Estimates for ideal, clean interfaces

HoS (100) (Fm-3m) deposited on BaF2 (111) (Fm-3m) / ML-estimated r²SCAN+rVV10 (remark: this method failed a lab check: work of separation) / W_sep 0.8 J m-2
I4/mcm CuAl2(101) on Cmcm YGe(111) / ML-estimated r²SCAN+rVV10 / W_sep 2 J m-2
Fm-3m HfN(100) on I4/mmm Ca4P2O(001) / ML-estimated r²SCAN+rVV10 (remark: this method failed a lab check: work of separation) / W_sep 0.9 J m-2
Pm-3m Ba3SnO(110) on F-43m BeTe(110) / ML-estimated r²SCAN+rVV10 (remark: this method failed a lab check: work of separation) / W_sep 0.6 J m-2
P4/nmm ThOTe(001) on I-4 Cu2ZnGeTe4(001) / ML-estimated r²SCAN+rVV10 / W_sep 0.5 J m-2
Cmcm SrSn(010) on Fm-3m YB12(111) / ML-estimated r²SCAN+rVV10 / W_sep 2 J m-2
YP (100) (Fm-3m) deposited on Ti (10-10) (P63/mmc) / ML-estimated r²SCAN+rVV10 / W_sep 2.5 J m-2
NiSi2 (111) (Fm-3m) deposited on ZnS (0001)A (P63mc) / ML-estimated r²SCAN+rVV10 (remark: this method failed a lab check: work of separation) / W_sep 1.2 J m-2
NdSe (100) (Fm-3m) deposited on Ti2O3 (01-12) (R-3c) / ML-estimated r²SCAN+rVV10 / W_sep 1.3 J m-2
Ce (001) on MgSiN2 (100) / ML-estimated r²SCAN+rVV10 (remark: this method failed its lab check) / W_sep 2.1 J m-2
Sr (0001) (P63/mmc) deposited on BaAgP (11-20) (P63/mmc) / ML-estimated r²SCAN+rVV10 (remark: this method failed a lab check: work of separation) / W_sep 1.2 J m-2
BeSiN2 (100) (Pna21) deposited on Te2SO7 (010) (Pmn21) / ML-estimated r²SCAN+rVV10 / W_sep 0.9 J m-2
CrSb (0001) (P63/mmc) deposited on MnIr (110) (P4/mmm) / ML-estimated r²SCAN+rVV10 / W_sep 3 J m-2
F-43m ScNiSb(110) on I-42d CdSnAs2(101) / ML-estimated r²SCAN+rVV10 / W_sep 1.6 J m-2
Pt2Si (100) (I4/mmm) deposited on Ba3As2O8 (0001) (R-3m) / ML-estimated r²SCAN+rVV10 (remark: this method failed a lab check: work of separation) / W_sep 0.4 J m-2
AlTi4N3 (0001) (P63/mmc) deposited on FePt (100) (P4/mmm) / ML-estimated r²SCAN+rVV10 / W_sep 5 J m-2
MgSb2O6 (100) (P42/mnm) deposited on ThSe2 (100) (Pnma) / ML-estimated r²SCAN+rVV10 / W_sep 0.8 J m-2
MgSe2 (100) (Pa-3) deposited on InSb (100) (F-43m) / ML-estimated r²SCAN+rVV10 / W_sep 0.7 J m-2
Ru (10-11) (P63/mmc) deposited on PdCoO2 (01-15) (R-3m) / ML-estimated r²SCAN+rVV10 / W_sep 3.3 J m-2
P6/mmm MgB2(10-10) on Cmcm CaPtO3(001) / ML-estimated r²SCAN+rVV10 (remark: this method failed a lab check: work of separation) / W_sep 2.3 J m-2
InTe (111) (Fm-3m) deposited on YH2 (110) (Fm-3m) / ML-estimated r²SCAN+rVV10 / W_sep 1.5 J m-2
P-6m2 WC(10-10) on P63/mmc InSe(0001) / ML-estimated r²SCAN+rVV10 (remark: this method failed a lab check: work of separation) / W_sep 0.3 J m-2
BaNb4O6 (100) (P4/mmm) deposited on AgLaOS (102) (P4/nmm) / ML-estimated r²SCAN+rVV10 (remark: this method failed a lab check: work of separation) / W_sep 1.5 J m-2
Fm-3m ScB12(110) on P63/mmc Ti2AlC(0001) / ML-estimated r²SCAN+rVV10 / W_sep 5.6 J m-2
Mo3B2 (110) (P4/mbm) deposited on NbAu2 (10-10) (P6/mmm) / ML-estimated r²SCAN+rVV10 / W_sep 5.7 J m-2
CuPd (110) on Ti-terminated Ti2SnC (0001) / ML-estimated r²SCAN+rVV10 (remark: this method has passed no lab check, and failed one on pairs that react) / W_sep 4.6 J m-2
P-4m2 HgCdTe2(112) [zincblende (110)] on Fm-3m CeO2(111) / ML-estimated r²SCAN+rVV10 / W_sep 0.3 J m-2
MgCN2 (01-12) (R-3m) deposited on Sr3As4 (010) (Fdd2) / ML-estimated r²SCAN+rVV10 / W_sep 0.4 J m-2
NiAs (10-11) (P63/mmc) deposited on KNdTe2 (0001) (R-3m) / ML-estimated r²SCAN+rVV10 (remark: this method failed a lab check: work of separation) / W_sep 0.4 J m-2
TiSi (110) (Pnma) deposited on CaPtO3 (110) (Cmcm) / ML-estimated r²SCAN+rVV10 (remark: this method failed a lab check: work of separation) / W_sep 4.6 J m-2
Ru (0001) (P63/mmc) deposited on LaPd3 (111) (Pm-3m) / ML-estimated r²SCAN+rVV10 / W_sep 3.3 J m-2
MoP (10-10) (P-6m2) deposited on NiF2 (100) (P42/mnm) / ML-estimated r²SCAN+rVV10 (remark: this method failed a lab check: work of separation) / W_sep 0.6 J m-2